Machine-learning estimates, not calculations

Q: What does ML-predicted r²SCAN+rVV10 give for Ti$_{2}$AlN(0001) [P6$_{3}$/mmc]/ScN(100) [Fm$\bar{3}$m] (remark: this method failed a lab check: work of separation)?
A: The work of separation is 2.2 J/m².

Task: estimate the ML-predicted r²SCAN+rVV10 result for Pd$_{3}$Sn(111) [Pm$\bar{3}$m]/TaO$_{2}$(110) [P4$_{2}$/mnm].
Answer: work of separation 1.5 J/m²